Machine-learning estimates, not calculations

θ-Al₂O₃, Taᵢ diffusion, q=+5; ML-predicted DFT (r2SCAN); migration barrier: 2.27 eV
4H-SiC, Va_{Si}-mediated N_{Si} diffusion, q=-3; ML-DFT (r2SCAN); migration barrier: 5.35 eV
Si (Fd-3m), I migration by the vacancy mechanism, diamond-cubic, on Si's site, paired with a vacancy of Si, charge -1; estimated DFT (r2SCAN); migration barrier: 1.92 eV
zinc-blende AlAs, Va_{As}-mediated N_{As} diffusion, q=-2; ML-DFT (r2SCAN); migration barrier: 2.62 eV